| Formula | Theory | Segregation free energy at grain boundaries (ΔF$_{seg}$) [eV] |
|---|---|---|
| In in Mo at 500 K | ML-DFT-r2SCAN | -0.95 |
| W(Ba) alloy at 400 K | ML-DFT-r2SCAN | -3.05 |
| Au(Zr) alloy at 850 K | ML-DFT-r2SCAN | -0.18 |
| Ti(Pd) alloy at 800 K | ML-DFT-r2SCAN | -0.32 |
| Pd(Sr) alloy at 650 K | ML-DFT-r2SCAN | -1.05 |
| Cu(Ga) alloy at 500 K | ML-DFT-r2SCAN | -0.23 |
| Ta(H) alloy at 550 K | ML-DFT-r2SCAN | -0.62 |
| Ir(N) alloy at 400 K | ML-DFT-r2SCAN | -1.25 |
| Au in Ni at 850 K | ML-DFT-r2SCAN | -0.59 |
| Ru(Pb) alloy at 650 K | ML-DFT-r2SCAN | -1.01 |
| Sb in Mo at 600 K | ML-DFT-r2SCAN | -1.13 |
| Al(Y) alloy at 750 K | ML-DFT-r2SCAN | -0.91 |
| Pd(Br) alloy at 800 K | ML-DFT-r2SCAN | -0.73 |
| Cu(Sn) alloy at 450 K | ML-DFT-r2SCAN | -0.63 |
| Ni(Br) alloy at 900 K | ML-DFT-r2SCAN | -1.23 |
| N in Mo at 600 K | ML-DFT-r2SCAN | -2.15 |